Ti2MnAs2O10 (space group Cm); ML-HSE06 hybrid DFT; high-frequency dielectric constant: 4.01
Ca3Al2O6 (space group P21); ML-HSE06 hybrid DFT; high-frequency dielectric constant: 2.87
ordered Hg₀.₂₅Cd₀.₇₅S (space group Pmn2₁, No. 31); ML-r2SCAN meta-GGA; clamped-ion permittivity ε∞ computed with the r2SCAN functional: 6.06
CdAl₂Se₄ (space group I4̄, No. 82); ML-HSE06 hybrid DFT; high-frequency dielectric constant: 5.45
Al₂Ge₅O₁₃ (space group C2/c, No. 15); ML-r2SCAN meta-GGA; clamped-ion permittivity ε∞ computed with the r2SCAN functional: 3.66
Sc₂S₃ (space group P1̄, No. 2); ML-r2SCAN meta-GGA; high-frequency dielectric constant: 7.07
GdVO₄ (space group P4/nbm, No. 125); ML-r2SCAN meta-GGA; high-frequency dielectric constant: 4.70
KSrPS4 (space group Pnma); ML-r²SCAN+rVV10 and HSE06; high-frequency dielectric constant: 3.79
Ni₂SiO₅ (space group C2/m, No. 12); ML-HSE06 hybrid DFT; high-frequency dielectric constant: 4.51
BaGeF6 (space group R-3); ML-r2SCAN meta-GGA; clamped-ion permittivity ε∞ computed with the r2SCAN functional: 2.28
InVF6 (space group P-31c); ML-HSE06 hybrid DFT; high-frequency dielectric constant: 2.29
Hf₂Pd₂InSb (space group I4̄2d, No. 122); ML-r²SCAN and PBEsol+U; high-frequency dielectric constant: 20.3
Pr2Mn2O3Te2 (space group I4/mmm); ML-r²SCAN and HSE06; high-frequency dielectric constant: 6.54
Sr2SeO5 (space group C2/m); ML-r2SCAN meta-GGA; high-frequency dielectric constant: 2.96
Li₁₁ZrAs₅ (space group Cm, No. 8); ML-r2SCAN meta-GGA; high-frequency dielectric constant: 7.71
FeSO₄·H₂O (space group C2/c, No. 15); ML-HSE06 hybrid DFT; high-frequency dielectric constant: 2.65
Li2TbNp2ScCO7 (space group R3m); ML-r2SCAN meta-GGA; high-frequency dielectric constant: 5.40
BaZr₂F₁₀ (space group C2/c, No. 15); ML-HSE06 hybrid DFT; high-frequency dielectric constant: 2.27
CaY₂O₄ (space group Pnma, No. 62); ML-HSE06 hybrid DFT; high-frequency dielectric constant: 3.68
Cs₃K₇BaSb₄ (space group R3m, No. 160); ML-HSE06 hybrid DFT; high-frequency dielectric constant: 5.69
NaLi₂RhH₆ (space group P3̄m1, No. 164); ML-HSE06 hybrid DFT; high-frequency dielectric constant: 3.33
Ca₂PoI₂ (space group P3̄m1, No. 164); ML-HSE06 hybrid DFT; high-frequency dielectric constant: 4.55
GaAsO₄ (space group P2₁/c, No. 14); ML-r2SCAN meta-GGA; high-frequency dielectric constant: 3.79
ZnAl2SiN4 (space group I-42m); ML-r2SCAN meta-GGA; high-frequency dielectric constant: 4.54